Machine-learning estimates, not calculations

diamond-cubic Ge, Hf_i migration, charge state +1 | surrogate HSE06 hybrid DFT | migration barrier: 1.9 eV
Sc2O3 [Ia-3], Be migration by the vacancy mechanism, bixbyite, on Sc's site, paired with a vacancy of Sc, charge -4 | ML-predicted HSE06 hybrid DFT | migration barrier: 2.03 eV
monoclinic HfO2, vacancy-assisted diffusion of substitutional Mn on Hf sites, charge state -1 | surrogate r2SCAN meta-GGA | migration barrier: 3 eV
wurtzite GaN, Ta_i migration, charge state +4 | ML-estimated r2SCAN meta-GGA | migration barrier: 1.63 eV
GaAs [F-43m], C migration by the interstitial mechanism, zinc-blende, charge -2 | ML-estimated HSE06 hybrid DFT | migration barrier: 1.09 eV
rock-salt MgO, vacancy-assisted diffusion of substitutional Se on O sites, charge state 0 | surrogate r2SCAN meta-GGA | migration barrier: 4.92 eV
cuprite Cu2O, Ar_i migration, charge state 0 | ML-r2SCAN meta-GGA | migration barrier: 0.25 eV
zinc-blende BAs, Ru_i migration, charge state +1 | estimated r2SCAN meta-GGA | migration barrier: 1.92 eV
rock-salt TiC, F_i migration | ML-predicted r2SCAN meta-GGA | migration barrier: 2.72 eV
zinc-blende InP, S_i migration, charge state +1 | estimated HSE06 hybrid DFT | migration barrier: 1.23 eV
rhombohedral YOF, Sn_i migration, charge state 0 | ML-predicted r2SCAN meta-GGA | migration barrier: 1.47 eV
rutile SnO2, C_i migration, charge state -2 | ML-estimated r2SCAN meta-GGA | migration barrier: 1.52 eV